A machine-learned model estimated all of the following values to approximate the stated functional; they are not calculations or measurements. Some random noise has been added.

The predicted relaxed work of separation (impurity left on the energetically preferred surface) for an overlayer of Rh(111) on BeAl₂O₄(100) (olivine structure) with 8.3 atoms/nm² of magnesium at the buried interface (remark: this method failed a lab check: a work of adhesion's change between two substrates), using estimated r²SCAN+rVV10, is about 2.8 J m-2.
Our estimated r2SCAN estimate of the film-substrate work of separation (including relaxation, with the impurity remaining on the surface where it is more stable) for the Rh(111)/ZnO(10-10) (wurtzite structure) stack with 3.0 atoms/nm² of nitrogen between the layers (remark: not checked against measurements) is 1.0 J m-2.
The estimated r²SCAN+rVV10 relaxed work of separation (impurity left on the energetically preferred surface) for a layer of Ca(001) on a substrate of ReB₂(11-20) (rhenium diboride structure) with oxygen at 1.38 monolayer coverage sandwiched between them (remark: this method has passed no lab check, and failed one on pairs that react) is about 0.8 J m-2.
The estimated r²SCAN+rVV10 result for the relaxed adhesion energy (work per area to split the interface, minimized over which surface keeps the impurity) of TaN(110) (rock salt structure) covered first with 1.1e15 boron atoms per square centimetre and then with In(101) (remark: this method has passed no lab check, and failed one on pairs that react) is about 1.6 J m-2.
The estimated r²SCAN+rVV10 data give the relaxed work of separation (cost per unit area of detaching the film, with the impurity on the more favourable face) for the Pd(111)/SrSnO₃(001) (orthorhombic perovskite structure) interface after the addition of hydrogen at an areal density of 6.5 nm^-2 (remark: this method failed a lab check: a work of adhesion's change between two substrates) as 1.3 J m-2.
If estimated r2SCAN is used for the Os(0001)/TiSi₂(010) (C54 structure) interface after the addition of 2.5e14 nitrogen atoms per square centimetre (remark: not checked against measurements), the resulting relaxed adhesion energy (work per area to split the interface, minimized over which surface keeps the impurity) is 3.42 J m-2.
